Within ML-r2SCAN+U, Ba3VW3O14 (Pc) is found to have a low-frequency dielectric constant of 21.7. Within ML-r2SCAN and PBEsol+U, SrCuScTe3 (Cmcm) is found to have a low-frequency dielectric constant of 22.4. BaGa2SnTe6 (P1) was studied in ML-r2SCAN and r2SCAN+rVV10, where its low-frequency dielectric constant equals 15.3. Within ML-r2SCAN and HSE06, La7Mo7O30 (R-3) is found to have a low-frequency dielectric constant of 26.5. Within ML-r2SCAN and r2SCAN+rVV10, LaAgTe2 (P-42_1m) is found to have a low-frequency dielectric constant of 17.0. Nd3O4Br (Cmcm) was studied in ML-r²SCAN, where its low-frequency dielectric constant equals 13.2. Within ML-r2SCAN and r2SCAN+rVV10, Li4Hf14Th7Sn3Se50 (P21/m) is found to have a low-frequency dielectric constant of 19.1. Mg2Sc2InSi2N7 (P2_1/m) was studied in ML-r²SCAN, where its low-frequency dielectric constant equals 19.2. YNbO4 (P3_2) was studied in ML-r²SCAN, where its low-frequency dielectric constant equals 23.2. Within ML-r²SCAN, Sr3Sc2O5Cl2 (I4/mmm) is found to have a low-frequency dielectric constant of 24.2. YMn2ZnSnBi3O12 (P2_1/c) was studied in ML-r2SCAN+U and HSE06, where its low-frequency dielectric constant equals 40.1. Within ML-r²SCAN, Rb2CaZnF6 (Fm-3m) is found to have a low-frequency dielectric constant of 8.0. Within ML-r2SCAN+U and HSE06, PbPa2MoO8 (Cmmm) is found to have a low-frequency dielectric constant of 35.2. SnBi4TeSe9 (Pban) was studied in ML-HSEsol, where its low-frequency dielectric constant equals 42.3. FeTi4(AsO4)6 (P-1) was studied in ML-r2SCAN+U and HSE06, where its low-frequency dielectric constant equals 12.9. Within ML-r2SCAN and r2SCAN+rVV10, ScBiSe3 (P2_1/m) is found to have a low-frequency dielectric constant of 26.8.